Properties predicted by machine learning for real and hypothetical materials

We ran ML-r2SCAN with HSE06 band edges on the Co_Y defect in Y4Si2O7S3 (I4_1/amd, no. 141) (remark: further charges may be stable) and found that its (+/0) defect level below the bottom of the conduction band is 3.18 eV.
We ran ML-r2SCAN+rVV10 on Sr2CuH2S4O12 (P-1, no. 2) and found that its D_calc is 3.39 g cm⁻³.